Estimated by a model fitted to DFT

crystal & method & remark & interfacial work of separation [J/m^2] \\
\hline
FeNi$_{3}$(100) [Pm-3m]/Ti$_{3}$O(10-10) [P-31c] & ML-r²SCAN+rVV10 & - & 4.72 \\
Na(110) on C(111) (diamond structure) & ML-r²SCAN+rVV10 & this method failed its lab check & 0.88 \\